Neural-network predictions for known or invented materials (not simulated directly)

1. Ru(10-11) contact to 1L-MoSSe (Se side down): ML-r²SCAN+rVV10 with HSE06 band edges (remark: this method failed a lab check) Schottky barrier height for electrons 1.0 eV
2. non-crystalline Y<sub>0.93</sub>Al<sub>0.07</sub>O<sub>1.5</sub>: ML-r²SCAN (remark: a learned potential made the glass) ε(0) 18
3. Er<sub>3</sub>Fe<sub>4</sub>Sn<sub>4</sub> (P-6m2, No. 187): ML-r²SCAN ΔH<sub>f</sub> -0.3 eV per atom
4. non-crystalline Ta<sub>0.85</sub>Sr<sub>0.1</sub>Hf<sub>0.05</sub>O<sub>2.325</sub>: ML-r²SCAN (remark: a learned potential made the glass) ε(0) 18
5. Al<sub>12</sub>Bi<sub>4</sub>Te<sub>21</sub>S<sub>3</sub> (P3m1, No. 156), Al self-interstitial: ML-HSE06 (remark: further charges may be stable) trap level E<sub>t</sub> − E<sub>v</sub> (+/0) 1.5 eV
6. non-crystalline BSiO<sub>x</sub>N<sub>y</sub> (B:Si = 55:45, O:N = 40:60): ML-r²SCAN+rVV10 (remark: a learned potential made the glass) energy of formation ΔE<sub>f</sub> -1.6 eV per atom
7. Sc<sub>3</sub>Zn<sub>3</sub>Ga (Imm2, No. 44): ML-r²SCAN plasma frequency ω<sub>p</sub> 3.7 eV
8. Zn<sub>0.6875</sub>Cd<sub>0.3125</sub>S<sub>0.75</sub>Se<sub>0.25</sub>–Al<sub>0.8125</sub>Ga<sub>0.1875</sub>As<sub>0.875</sub>P<sub>0.125</sub> heterointerface, (110) orientation, at the in-plane lattice constant of Si: ML-HSE06 with spin–orbit coupling (remark: this method failed a lab check) VBO (Zn<sub>0.6875</sub>Cd<sub>0.3125</sub>S<sub>0.75</sub>Se<sub>0.25</sub> − Al<sub>0.8125</sub>Ga<sub>0.1875</sub>As<sub>0.875</sub>P<sub>0.125</sub>) -1.0 eV
9. monolayer MoTe2 on graphite: ML-r²SCAN+rVV10 unrelaxed work of separation W<sub>sep</sub> 0.3 J/m^2
10. YPt<sub>2</sub> contact to 4H-SiC(000-1): ML-r²SCAN γ<sub>int</sub> 1.1 J/m^2
11. Mg<sub>3</sub>Ti deposited on a-ZrO<sub>2</sub>: ML-r²SCAN (remark: a learned potential made the glass; this method failed a lab check) effective work function 3.6 eV
12. largely disordered Fe<sub>3</sub>Ca deposited on a-HfO<sub>2</sub>, with 4.5 O/nm² at the interface: ML-r²SCAN (remark: a learned potential made the glass; this method failed a lab check) effective work function 3.7 eV
13. Ba<sub>2</sub>Au<sub>6</sub>Ir (Fm-3m, No. 225): ML-r²SCAN plasma frequency ω<sub>p</sub> 3.9 eV
14. non-crystalline Hf<sub>0.42</sub>Al<sub>0.36</sub>Ta<sub>0.22</sub>O<sub>1.93</sub>: ML-r²SCAN+rVV10 (remark: a learned potential made the glass) density (d) 7.3 g/cm^3
15. Rb<sub>2</sub>Pd<sub>3</sub>S<sub>4</sub> (Cmcm, No. 63), absolute temperature 300 K: ML-r²SCAN lattice contribution to thermal conductivity in the isotopically pure limit 1.5 W/m-K
16. Sr2Mg4Zn3Ga (P-4m2): ML-r²SCAN bulk modulus B<sub>0</sub> 39 GPa
17. ZrNi2Si2 on Si(111): ML-r²SCAN γ<sub>int</sub> 1.0 J/m^2
18. non-crystalline LaAlHfO<sub>x</sub>N<sub>y</sub> (La:Al:Hf = 73:23:4, O:N = 95:5): ML-r²SCAN+rVV10 (remark: a learned potential made the glass) energy of formation ΔE<sub>f</sub> -3.5 eV per atom
19. Na3Sr2AsO6 (C2/m): ML-PBE0 ε<sub>inf</sub> 3.0
20. Cs<sub>2</sub>Ba<sub>3</sub>Li<sub>9</sub>Sb<sub>8</sub> (C2/m, No. 12): ML-HSE06 predicted bandgap 0.0 eV
21. cubic LiBr(110)/tetragonal InGaSb<sub>2</sub>(100) [zincblende (110)]: ML-r²SCAN+rVV10 (remark: this method failed a lab check) ideal work of separation 0.3 J/m^2
22. Cs2KLaCl6 (P21/c): ML-r²SCAN+rVV10 ε<sub>s</sub> 7
23. Bi<sub>3</sub>In<sub>5</sub>S<sub>12</sub> (C2/m, No. 12), (100) surface, from the bulk band edges: ML-HSE06 IP 6.8 eV
24. SrLa<sub>6</sub>Mg<sub>9</sub>Zn<sub>8</sub>Au (R-3m, No. 166): ML-r²SCAN ΔH<sub>f</sub> -0.3 eV per atom